Crystal; Space group; Case; Theory; Surface energy γ [J/m2]
TlAgMgMnSe4; P2221; (100) surface; ML-DFT (r2SCAN); 0.32
Sc2Zn2In intermetallic; P4/mbm; (301) slab; ML-DFT (r2SCAN); 1.39
Cu2ZnIn intermetallic; P4/mmm; (102) slab; ML-DFT (r2SCAN); 0.82
Lu3Pt intermetallic; Pnma; (010) slab; ML-DFT (r2SCAN); 1.23